Estimated by a model fitted to DFT

the aluminum antimonide (100)/Cs2HgO2(001) interface was studied in ML-predicted r2SCAN+rVV10, where its work of separation W_sep equals 0.9 J/m^2. the tantalum hemicarbide (10-10)/indium vanadate (011) interface was studied in ML-predicted r2SCAN+rVV10 (remark: this method failed a lab check: work of separation), where its work of separation W_sep equals 3.12 J/m^2. Within ML-predicted r2SCAN+rVV10, the CoPt(100)/iron(100) interface is found to have a work of separation W_sep of 3.7 J/m^2. R-3m HgIn(01-12) on Fm-3m LiI(111) was studied in ML-predicted r2SCAN+rVV10 (remark: this method failed a lab check: work of separation), where its work of separation W_sep equals 0.38 J/m^2. the strontium hafnate (010)/orthorhombic cesium lead bromide (010) interface was studied in ML-predicted r2SCAN+rVV10, where its work of separation W_sep equals 0.98 J/m^2. Within ML-predicted r2SCAN+rVV10, the niobium triselenide (001)/Ca3VN3(100) interface (remark: this method failed a lab check: work of separation) is found to have a work of separation W_sep of 1.13 J/m^2. Within ML-predicted r2SCAN+rVV10, the iridium(100)/NdZn(100) interface is found to have a work of separation W_sep of 4.72 J/m^2. Within ML-predicted r2SCAN+rVV10, the PtTe(0001)/Cs2Se3(110) interface (remark: this method failed a lab check: work of separation) is found to have a work of separation W_sep of 0.38 J/m^2. the ruthenium dioxide (100)/LiPd(10-10) interface was studied in ML-predicted r2SCAN+rVV10, where its work of separation W_sep equals 2.7 J/m^2. the zirconium monogermanide (110)/Pb2OClF(010) interface was studied in ML-predicted r2SCAN+rVV10 (remark: this method failed a lab check: work of separation), where its work of separation W_sep equals 0.78 J/m^2. Ru(0001) on LiGaO2(010) (β-NaFeO2 structure) was studied in ML-predicted r2SCAN+rVV10 (remark: this method failed a lab check: a work of adhesion's change between two substrates), where its work of separation W_sep equals 1.8 J/m^2. Within ML-predicted r2SCAN+rVV10, the Ta4AlC3(0001)/tantalum monoboride (010) interface is found to have a work of separation W_sep of 5.87 J/m^2. Within ML-predicted r2SCAN+rVV10, the BaMg2P2(10-11)/lithium oxide (111) interface is found to have a work of separation W_sep of 0.54 J/m^2. Al(001) on Ca-ended CaZrO3(010) (orthorhombic perovskite structure) was studied in ML-predicted r2SCAN+rVV10 (remark: this method failed a lab check: a work of adhesion's change between two substrates), where its work of separation W_sep equals 1.23 J/m^2. Within ML-predicted r2SCAN+rVV10, the zinc gallate (100)/barium zirconate (100) interface is found to have a work of separation W_sep of 1.87 J/m^2. the niobium diantimonide (20-1)/titanium monoboride (001) interface was studied in ML-predicted r2SCAN+rVV10, where its work of separation W_sep equals 2.83 J/m^2. Within ML-predicted r2SCAN+rVV10, the Mg3Nb6O11(0001)/Ba4Ta2O9(0001) interface is found to have a work of separation W_sep of 1.61 J/m^2. Within ML-predicted r2SCAN+rVV10, the Mg4Ta2O9(0001)/Mg4Nb2O9(0001) interface is found to have a work of separation W_sep of 2.2 J/m^2. Within ML-predicted r2SCAN+rVV10, I4/mmm TiH2(101) on I4/mcm Nb5Si3(100) is found to have a work of separation W_sep of 2.96 J/m^2. Within ML-predicted r2SCAN+rVV10, the copper dialuminide (110)/Ca3BN3(110) interface (remark: this method failed a lab check: work of separation) is found to have a work of separation W_sep of 1.9 J/m^2. Within ML-predicted r2SCAN+rVV10, P-3m1 Zr5Te6(10-11) on I4/mcm TlInTe2(110) (remark: this method failed a lab check: work of separation) is found to have a work of separation W_sep of 0.81 J/m^2. Within ML-predicted r2SCAN+rVV10, the scandium diboride (10-11)/strontium polonide (100) interface (remark: this method failed a lab check: work of separation) is found to have a work of separation W_sep of 0.92 J/m^2. the strontium(0001)/platinum diselenide (0001) interface was studied in ML-predicted r2SCAN+rVV10, where its work of separation W_sep equals 1.37 J/m^2. Within ML-predicted r2SCAN+rVV10, the dimolybdenum boride (101)/AlB2-type yttrium disilicide (10-11) interface is found to have a work of separation W_sep of 3.73 J/m^2. the calcium cyanamide (01-12)/cubic carbon(111) interface was studied in ML-predicted r2SCAN+rVV10, where its work of separation W_sep equals 1.47 J/m^2. Within ML-predicted r2SCAN+rVV10, a film of lead(001) on silicon nitride (10−10) (α-silicon nitride structure) (remark: this method failed its lab check) is found to have a work of separation W_sep of 1.26 J/m^2. Fm-3m DyH2(111) on P42/mnm RuO2(110) was studied in ML-predicted r2SCAN+rVV10, where its work of separation W_sep equals 3.81 J/m^2. the thulium(10-10)/calcium titanate (010) interface was studied in ML-predicted r2SCAN+rVV10 (remark: this method failed a lab check: work of separation), where its work of separation W_sep equals 3.09 J/m^2. Within ML-predicted r2SCAN+rVV10, the platinum monogermanide (001)/rubidium oxide (111) interface (remark: this method failed a lab check: work of separation) is found to have a work of separation W_sep of 0.53 J/m^2. Within ML-predicted r2SCAN+rVV10, the zinc metasilicate (100)/magnesium tetraboride (001) interface is found to have a work of separation W_sep of 2.45 J/m^2. a film of tantalum(110) on titanium monosilicide (001) (FeB structure) was studied in ML-predicted r2SCAN+rVV10 (remark: this method has passed no lab check, and failed one on pairs that react), where its work of separation W_sep equals 3.9 J/m^2. Within ML-predicted r2SCAN+rVV10, Cmcm TiSi2(010) on Pmn21 Ag3PSe4(110) (remark: this method failed a lab check: work of separation) is found to have a work of separation W_sep of 1.7 J/m^2.